Estimated by a model fitted to DFT

We ran ML-HSE06 on zinc on the silicon site adjacent to interstitial hydrogen in alpha-quartz silicon dioxide and found that its complex binding energy for Zn_Si²⁻ + Hᵢ⁻ → (Zn_Si-Hᵢ)³⁻ (positive = bound) is -1.29 eV. We ran surrogate HSE06 on nickel on the tungsten site adjacent to interstitial sodium in tungstenite (tungsten disulphide) [P6₃/mmc, #194] and found that its complex binding energy for Ni_W²⁻ + Naᵢ⁺ → (Ni_W-Naᵢ)⁻ (positive = bound) is 1.07 eV. When antimony on the aluminum site adjacent to interstitial carbon in θ-aluminium oxide is calculated with surrogate HSE06, the complex binding energy for Sb_Al²⁺ + Cᵢ⁺ → (Sb_Al-Cᵢ)³⁺ (positive = bound) is -1.23 eV. When Te on Si's site next to interstitial vanadium (V, which isn't a vacancy) in diamond cubic Si [Fd-3m] is calculated with surrogate HSE06, the complex binding energy for Te_Si⁺ + vanadiumᵢ⁺ → (Te_Si-vanadiumᵢ)²⁺ (positive = bound) is 0.34 eV. We ran ML-estimated HSE06 on chlorine on the tellurium site adjacent to sulfur on the tellurium site in zinc blende cadmium(II) telluride [F-43m, #216] and found that its complex binding energy for EF at the VBM (positive = bound) is 0.1 eV. When indium on the calcium site adjacent to interstitial copper in cubic calcium difluoride is calculated with estimated HSE06, the complex binding energy for In_Ca⁺ + Cuᵢ²⁺ → (In_Ca-Cuᵢ)³⁺ (positive = bound) is -0.7 eV. We ran estimated HSE06 on boron on the hafnium site adjacent to interstitial nitrogen in monoclinic hafnium dioxide [P2₁/c, #14] and found that its complex binding energy for Fermi level at the host's own trapped hole's level (positive = bound) is 2.84 eV. When Si on Ga's site next to a vacancy of Ga in wurtzite GaN [P63mc] is calculated with estimated HSE06, the complex binding energy for Si_Ga⁺ + Vac_Ga⁰ → (Si_Ga-Vac_Ga)⁺ (positive = bound) is 0.42 eV. We ran surrogate HSE06 on nitrogen on the arsenic site adjacent to tantalum on the gallium site in ZB gallium(III) arsenide and found that its complex binding energy for neutral pair from neutral constituents (positive = bound) is 0.5 eV. We ran surrogate HSE06 on nitrogen on the oxygen site adjacent to nickel on the lanthanum site in rhombohedral perovskite lanthanum aluminum oxide and found that its complex binding energy for neutral pair from neutral constituents (positive = bound) is 1.36 eV. When Al on Si's site next to In on Si's site in 4H-SiC [P63mc] is calculated with surrogate HSE06, the complex binding energy for neutral pair from neutral constituents (positive = bound) is 0.32 eV. We ran ML-HSE06 on ruthenium on the germanium site adjacent to interstitial chromium in zinc blende SiGe [F-43m, #216] (chemically ordered alloy) and found that its complex binding energy for Ru_Ge⁰ + Crᵢ⁰ → (Ru_Ge-Crᵢ)⁰ (positive = bound) is 1.11 eV.